Approximate values from a learned model for real and hypothetical materials.

Cu28Al20ScHf3 in P6/mmm, hexagonal was studied in ML-r²SCAN, where its plasma frequency equals 3.60 eV.

Within ML-r²SCAN, Pd10CuGa4HfCa2 in P-4m2, tetragonal is found to have a plasma frequency of 3.91 eV.

Co6In16Zn2Al15 in P-1, triclinic was studied in ML-r²SCAN, from the Fermi surface, where its mean plasma frequency equals 3.01 eV.

Au5Ba3K in R-3m, rhombohedral was studied in ML-r²SCAN, where its plasma frequency equals 2.70 eV.

Pd3Sr2La in P4/mmm, tetragonal was studied in ML-r²SCAN, where its plasma frequency equals 4.04 eV.

NiZr4Si in I422, tetragonal was studied in ML-r²SCAN, where its plasma frequency equals 2.76 eV.

YTiPd2 in P4/mmm was studied in ML-r²SCAN, where its plasma frequency equals 4.09 eV.

La6V4Ge9Mo2 in I4/mmm, tetragonal was studied in ML-r²SCAN, where its plasma frequency equals 1.64 eV.

Within ML-r²SCAN, FeAl4Si4 in P4/mmm, tetragonal is found to have a plasma energy in r2SCAN of 4.16 eV.

Within ML-r²SCAN, LaVO in Cmcm is found to have a plasma frequency of 2.81 eV.

Within ML-r²SCAN, La6MnAl28Au3 in P4/mmm is found to have a plasma frequency of 2.94 eV.

Within ML-r²SCAN, Al3K2 in Immm, orthorhombic is found to have a plasma frequency of 3.32 eV.

Within ML-r²SCAN, PaSc2KS4 in R-3m, rhombohedral is found to have a plasma frequency of 2.15 eV.

Within ML-r²SCAN, Ga6La2Si in P-3m1, trigonal is found to have a plasma frequency of 4.33 eV.

Within ML-r²SCAN, Nb16Y16La3C21 in Cmmm, orthorhombic is found to have a plasma frequency of 1.95 eV.

Ga2Rh2CaB in P4/mmm, tetragonal was studied in ML-r²SCAN, where its plasma frequency equals 3.95 eV.

Within ML-r²SCAN, SnGa18In16Ca3 in P6mm, hexagonal is found to have a plasma frequency of 3.80 eV.

Within ML-r²SCAN+U+rVV10, Co2Fr3Cl8 in R-3m, rhombohedral is found to have a plasma frequency of 0.56 eV.

Ce2ZrMgN4 in Imma, orthorhombic was studied in ML-r²SCAN, where its plasma frequency equals 1.86 eV.

Within ML-r²SCAN, In5Zn4Ti6Hf5 in P63mc, hexagonal is found to have a plasma frequency of 1.45 eV.

Within ML-r²SCAN, Pd34FeTl7Nb4 in Imm2, orthorhombic is found to have a plasma frequency of 2.39 eV.

CuNiC in P-3m1, trigonal was studied in ML-r²SCAN, where its plasma frequency equals 5.34 eV.

Within ML-r²SCAN, Sr2SiP9Au7 in P31m, trigonal is found to have a plasma frequency of 2.27 eV.

Within ML-r²SCAN, Fe8Cr8Zr6Si7 in P4/nmm, tetragonal is found to have a plasma frequency of 1.63 eV.